Estimated by a model fitted to DFT

Crystal & Symmetry & System & Theory & Result \\
\hline
bulk hexagonal BN & - & 1NN complex of Al occupying one B site with S substituting for N & estimated HSE06 & neutral complex dissociation energy 1.35 eV \\
wurtzite ZnO & P63mc & Cl substituting for O next to La in place of one Zn atom & ML-predicted HSE06 & neutral binding energy -0.58 eV \\
wurtzite GaN & - & O atom occupying a N site paired with a Na_i interstitial & ML-predicted HSE06 & stabilization energy of the pair in O_N(+1) + Na_i(+1) → O_N–Na_i(+2) -0.53 eV \\
polar orthorhombic HfO2 & Pca21 & nearest-neighbor pair of a Na_i interstitial and a Nb_Hf substitution & ML-predicted HSE06 & binding energy, neutral complex from neutral partners 1.66 eV \\
monoclinic ZrO2 & P21/c & single C interstitial with the Sc-on-Zr substitution as its nearest neighbour & ML-predicted HSE06 & fixed-charge binding energy for Sc_Zr(-1) + C_i(-1) → Sc_Zr–C_i(-2) 0 eV \\
zinc-blende GaAs & F-43m & substitutional arsenic on the gallium sublattice paired with interstitial sodium & surrogate HSE06 & binding energy (positive if they attract) (As_Ga(0) + Na_i(+1) → As_Ga–Na_i(+1)) 0.32 eV \\
zircon (ZrSiO4) & - & N_O substitution beside As on the O site & ML-HSE06 & reaction energy gain for As_O(+3) + N_O(+1) → As_O–N_O(+4) 2.97 eV \\
silicon & - & single As atom replacing Si next to a single Nb atom replacing Si & surrogate HSE06 & fixed-charge binding energy (q = 0) 0.61 eV \\
alpha-quartz GeO2 & - & nearest-neighbour pair of a vacancy left by a missing O atom and Zn on the Ge sublattice & surrogate HSE06 & binding energy (positive if they attract) (between neutral defects) 4.34 eV \\
rhombohedral LaAlO3 & - & W at a site normally held by La with a single Si atom replacing La as its nearest neighbour & ML-estimated HSE06 & charge-neutral pair binding energy 0.96 eV \\
bulk 2H-WSe2 & - & first-neighbour pair formed by C occupying one Se site and a single H interstitial & surrogate HSE06 & binding energy (positive if they attract) (C_Se(-1) + H_i(0) → C_Se–H_i(-1)) 2.91 eV \\
β-Ga2O3 & - & Ta_Ga substitution beside N on the O site & ML-HSE06 & binding energy of the +4 complex -1.71 eV \\